These calculated values have been blurred a little, so none is exact.

The approximate PBE0 prediction for the transition level ε(0/−2) measured from the VBM of a defect pair of yttrium replacing germanium and an interstitial hydrogen atom in hexagonal GeO2 (remark: the host may rearrange around Y_Ge–H_i(-2); at or just beyond a band edge in HSE06) is 5.66 eV.
For a defect pair of fluorine replacing oxygen and titanium replacing zirconium in monoclinic ZrO2, the approximate DFT-HSE06 acceptor ionization energy (0/−1) is 4.37 eV.
The table lists the approximate PBE0 transition level ε(+5/+3) measured from the VBM for a defect pair of nitrogen replacing oxygen and tantalum replacing hafnium in monoclinic HfO2 (P21/c, No. 14) (remark: the host may rearrange around N_O–Ta_Hf(+5)) as 1.04 eV.
For Ga on In's site next to Mo on In's site in bixbyite In2O3 (Ia-3), the approximate DFT-r2SCAN transition level ε(+3/+2) measured from the VBM is about 0.65 eV.
Density functional theory with approximate DFT-r2SCAN puts the acceptor ionization energy (0/−1) for a magnesium–oxygen divacancy in rock-salt MgO at 2.45 eV.
The predicted transition level ε(+2/0) measured from the VBM for a defect pair of silicon replacing gallium and tin replacing gallium in monoclinic InGaZnO4 (P2/m, No. 10, ordered alloy phase) (remark: at or just beyond a band edge in HSE06), using approximate DFT-HSE06, is 3.53 eV.
Note that the approximate DFT-HSE06 acceptor ionization energy (0/−1) for a magnesium–oxygen divacancy in cubic MgO (Fm-3m, No. 225) is about 3.5 eV.
Note that the approximate DFT-r2SCAN transition level ε(+3/+2) measured from the VBM for a defect pair of lanthanum replacing aluminum and an interstitial copper atom in α-Al2O3 (remark: La_Al–Cu_i(+2) is lower with its parts further apart) is about 0.84 eV.
In this work, the transition level ε(−1/−2) measured from the VBM for a defect pair of niobium replacing molybdenum and a sulfur-site vacancy in 2H-MoS2 (P63/mmc, No. 194) at the approximate DFT-r2SCAN level is about 0.60 eV.
Evaluating the acceptor ionization energy (0/−1) for a defect pair of tungsten replacing indium and a gallium-site vacancy in monoclinic InGaZnO4 (P2/m, No. 10, ordered alloy phase) (remark: W_In–v_Ga(0) can rearrange into a lower defect; W_In–v_Ga can rearrange into a lower defect) with approximate PBE0 gives 3.35 eV.
Density functional theory with approximate DFT-HSE06 puts the transition level ε(+5/+1) measured from the VBM for a defect pair of fluorine replacing oxygen and nitrogen replacing oxygen in rutile SnO2 (remark: F_O–N_O(+5) may not be converged; the host may rearrange around F_O–N_O(+5)) at about 0.7 eV.
The approximate DFT-r2SCAN value of the acceptor ionization energy (0/−1) for a defect pair of magnesium replacing gallium and oxygen replacing arsenic in ZB GaAs is about 0.92 eV.
Here the transition level ε(+2/+1) measured from the VBM for a defect pair of boron replacing beryllium and a beryllium-site vacancy in wurtzite BeO is given by approximate DFT-HSE06 as about 0.49 eV.
The short answer is that the approximate PBE0 transition level ε(−1/−2) measured from the VBM for a defect pair of lanthanum replacing zirconium and nitrogen replacing oxygen in zircon (ZrSiO4) is 3.38 eV.
According to approximate DFT-r2SCAN, the acceptor ionization energy (0/−1) for a defect pair of a substitutional zinc dopant and an interstitial chromium atom in diamond cubic Si (Fd-3m, No. 227) equals 1.1 eV.
Property: transition level ε(0/−2) measured from the VBM; system: a defect pair of niobium replacing hafnium and an interstitial nitrogen atom in m-HfO2 (remark: Nb_Hf–N_i(-2) can rearrange into a lower defect; Nb_Hf–N_i can rearrange into a lower defect); approximate DFT-HSE06 value: about 3.54 eV.
Q: What is the approximate DFT-HSE06 transition level ε(+1/0) measured from the VBM for a defect pair of aluminum replacing gallium and a nitrogen-site vacancy in wurtzite GaN? A: about 3.40 eV.
Property: transition level ε(+1/0) measured from the VBM; system: a defect pair of aluminum replacing scandium and fluorine replacing oxygen in bixbyite Sc2O3; approximate PBE0 value: about 5.4 eV.
